Predictions of a model fitted to DFT (not first-principles results).

Calculations on Sc<sub>2</sub>Ga<sub>3</sub>N<sub>5</sub> in C2/c with ML-DFT (r2SCAN) yield a bulk modulus of 176 GPa.
With ML-r²SCAN+rVV10, averaged at 300 K, we obtain for Ag<sub>3</sub>InF<sub>6</sub> in R-3 a mean hole mass of 13.1 mₑ.